At the ML-DD-RSH-CAM level, La incorporated on the Sr sublattice in orthorhombic SrCuScSe2S (space group Cmcm) (remark: further charges may be stable) shows a donor level (0/+) above Ev of 1.91 eV.
At the ML-r²SCAN with HSE06 band edges level, LaIr2 on a ZnO(000-1) substrate (remark: this method failed a lab check) shows an n-type barrier height of 0.05 eV.